Surrogate-model predictions for real and hypothetical materials

We ran ML-DFT-r2SCAN on Tb2Y2Cl6O27 (P63/m) and found that its vibrational free energy F_vib at T = 200 K is 77 meV/atom. We ran ML-DFT-r2SCAN on BaAg2SnSe4 (I222) and found that its vibrational free energy F_vib at T = 200 K is -21 meV/atom. We ran ML-DFT-r2SCAN on Li4(OH)3Pa (R3) and found that its vibrational free energy F_vib at T = 200 K is 93 meV/atom. We ran ML-r2SCAN+rVV10 on Ga2Ge4Te6O3 (P21) and found that its vibrational free energy F_vib at T = 200 K is 6 meV/atom. We ran ML-r2SCAN+rVV10 on BeSb2S4 (C2/m) and found that its vibrational free energy F_vib at T = 200 K is 20 meV/atom. We ran ML-r2SCAN+U on CaCrBi4O10 (P4/ncc) and found that its vibrational free energy F_vib at T = 200 K is 38 meV/atom. When CaVSi4O10 (P4/ncc) is calculated with ML-r2SCAN+U, the vibrational free energy F_vib at T = 200 K is 85 meV/atom. When Fe(SeO4)F (P-1) is calculated with ML-DFT-r2SCAN, the vibrational free energy F_vib at T = 200 K is 61 meV/atom.